Surrogate-model predictions

monoclinic HfO2 (P21/c), Se on O's site next to Ta on Hf's site by surrogate HSE06 hybrid DFT → binding energy (Se_O^4+ + Ta_Hf^+ -> (Se_O–Ta_Hf)^5+, positive means attraction) -0.77 eV
beta-Si3N4, C–Zr complex (C_Si–Zr_Si) by ML-HSE06 hybrid DFT (remark: shallow levels aren't counted) → triple acceptor level (3−/2−) above E_v 4.93 eV